Q: What does ML-r2SCAN meta-GGA give for a (100)-oriented Cl1 Nb1 O8 Pb2 Se2 surface in P2₁, no. 4 (from the bulk band edges)?
A: The ionisation energy is 7.1 eV.

Q: What does ML-r2SCAN meta-GGA give for a (100)-oriented Cl1 H1 O1 Ra1 surface in Pnma, no. 62 (from the bulk band edges)?
A: The ionisation energy is 6.2 eV.

Task: estimate the ML-r2SCAN+rVV10 result for a (010)-oriented B3 F9 H3 N6 Rb3 surface in P-1, no. 2 (from the bulk band edges).
Answer: ionisation energy 6.5 eV

Q: What does ML-r2SCAN meta-GGA give for a (111)-oriented La2 Mn1 S4 surface in Fd-3m, no. 227 (from the bulk band edges)?
A: The ionisation energy is 4.8 eV.

Task: estimate the ML-r2SCAN meta-GGA result for the (100) surface of Li2ZrF6 in P42/mnm (from the bulk band edges).
Answer: ionisation energy 10.3 eV

Q: What does ML-r2SCAN+U give for a (1-10)-oriented Cu2 O6 Ti1 W1 surface in P-1, no. 2 (from the bulk band edges)?
A: The ionisation energy is 5.9 eV.

Task: estimate the ML-HSE06 hybrid DFT result for a (001)-oriented Fe1 Na3 O3 surface in P2₁/c, no. 14 (from the bulk band edges).
Answer: ionisation energy 4.2 eV

Task: estimate the ML-r2SCAN+rVV10 result for a (001)-oriented As2 Cd1 Ge1 Na1 surface in P-1, no. 2 (from the bulk band edges).
Answer: ionisation energy 3.5 eV

Q: What does ML-HSE06 hybrid DFT give for a (10-1)-oriented Mn3 O16 Sn3 Zr2 surface in P2/c, no. 13 (from the bulk band edges)?
A: The ionisation energy is 7.9 eV.

Q: What does ML-HSE06 hybrid DFT give for a (110)-oriented Bi2 O4 Zn1 surface in P4/ncc, no. 130 (from the bulk band edges)?
A: The ionisation energy is 5.9 eV.

Q: What does ML-r2SCAN meta-GGA give for a (132)-oriented O3 Tl1 V1 surface in C2/c, no. 15 (from the bulk band edges)?
A: The ionisation energy is 7.0 eV.

Task: estimate the ML-HSE06 hybrid DFT result for a (001)-oriented Ba2 Mg1 Se4 Zn1 surface in I-42m, no. 121 (from the bulk band edges).
Answer: ionisation energy 5.5 eV

Task: estimate the ML-HSE06 hybrid DFT result for a (001)-oriented S3 Si1 Sn1 surface in P2₁/m, no. 11 (from the bulk band edges).
Answer: ionisation energy 5.8 eV

Q: What does ML-r2SCAN+rVV10 give for a (110)-oriented Ag1 Cu1 In2 S4 surface in I-42m, no. 121 (from the bulk band edges)?
A: The ionisation energy is 5.4 eV.

Task: estimate the ML-HSE06 hybrid DFT result for a (001)-oriented Ca1 Sc2 Se4 surface in Pnma, no. 62 (from the bulk band edges).
Answer: ionisation energy 5.9 eV

Task: estimate the ML-r2SCAN+rVV10 result for a (0001)-oriented As2 Mg3 surface in P-3m1, no. 164 (from the bulk band edges).
Answer: ionisation energy 3.7 eV

Task: estimate the ML-r2SCAN+U result for the (110) surface of KMn3O6 in Cm (from the bulk band edges).
Answer: ionisation energy 4.7 eV

Q: What does ML-HSE06 hybrid DFT give for a (100)-oriented Be1 Mg3 Te4 surface in P-43m, no. 215 (from the bulk band edges)?
A: The ionisation energy is 7.0 eV.

Task: estimate the ML-r2SCAN meta-GGA result for a (010)-oriented Al1 K5 O10 Sr3 surface in P222₁, no. 17 (from the bulk band edges).
Answer: ionisation energy 2.8 eV

Q: What does ML-r2SCAN+rVV10 give for a (0001)-oriented Cu1 S2 Sc1 surface in P3m1, no. 156 (from the bulk band edges)?
A: The ionisation energy is 5.0 eV.

Task: estimate the ML-r2SCAN meta-GGA result for a (10-11)-oriented Al1 F3 surface in R3m, no. 160 (from the bulk band edges).
Answer: ionisation energy 11.6 eV

Q: What does ML-r2SCAN+U give for a (101)-oriented Cu1 Ni1 O2 surface in I4₁/amd, no. 141 (from the bulk band edges)?
A: The ionisation energy is 4.9 eV.

Q: What does ML-HSE06 hybrid DFT give for a (001)-oriented Sb1 Se2 surface in C2/m, no. 12 (from the bulk band edges)?
A: The ionisation energy is 5.1 eV.

Task: estimate the ML-HSE06 hybrid DFT result for the (110) surface of CuSe2O5 in C2/c (from the bulk band edges).
Answer: ionisation energy 6.9 eV